Values estimated by a neural network for real and hypothetical materials (not first-principles results):

When rhombohedral Zr5Cu6Bi4Se10S5 (R3) is calculated with ML-r²SCAN, the cohesive energy is 4.3 eV/atom. We ran ML-r2SCAN+rVV10 on CrO2(110) [P42/mnm] with an Ag2ZnSnS4(001) [I-42m] overlayer, coincidence cell 4 and found that its shortest distance across is 2.2 Å. We ran ML-r²SCAN on orthorhombic intermetallic GdRhZn (Pnma) and found that its longitudinal sound speed is 3.9 km/s. When orthorhombic Li2PdP2O7 (Imma) is calculated with ML-r2SCAN shifted to the HSE06 gap, the birefringence at long wavelengths is 0.08. When orthorhombic intermetallic BaAlCu10 (Pmmm) is calculated with ML-r²SCAN, the interband ε2 (0.5 eV) is 106. We ran ML-r2SCAN shifted to the HSE06 gap on CsCuWTe4 (I-4) and found that its efficiency of an ideal solar cell 0.5 μm thick by direct absorption is 25 %. We ran ML-r²SCAN on orthorhombic intermetallic BaPtZn2Ga (Imm2) and found that its daylight through a 10 nm film is 31 %. We ran ML-r2SCAN+U and HSE06 on triclinic MnAs3(GeO4)6 (P1) and found that its size of hydrostatic d is 2.7 pC/N. When cubic intermetallic MoHf2Co (Fm-3m) is calculated with ML-r²SCAN, the spin polarisation of current is -1 %. We ran ML-r²SCAN on the (001) surface of Ca3SO6 (P21/c) (from the bulk band edges) and found that its electron affinity is -0.1 eV. We ran ML-r²SCAN on Sc4Mo14C21 (P-6) and found that its cohesive energy is 6.7 eV/atom. We ran ML-r²SCAN on Mn5Mo (Amm2) and found that its plasmonic quality −ε1/ε2 at 633 nm is 0.0.